{"compound": "AuScSe₃Sr", "space_group": "Cmcm, #63", "system": "La replacing Sr (La_Sr)", "method": "ML-r2SCAN+rVV10 with HSE06 band edges", "remark": "further charges may be stable", "E(+/0) - E_VBM [eV]": 1.53}
{"compound": "Cu2CdSiTe4", "space_group": "I-42m", "system": "Fe on Cu's site", "method": "ML-r2SCAN+rVV10 with HSE06 band edges", "remark": "further charges may be stable", "E(+/0) - E_VBM [eV]": 0.68}